Neural-network predictions for real and hypothetical materials (not calculations).

Crystal, Symmetry, Theory, Result
La4As3F, Cmmm, ML-DFT-r2SCAN, ħω_p 3.21 eV
Mg2SeO5, #15, ML-r2SCAN+rVV10, modulus of rigidity 80 GPa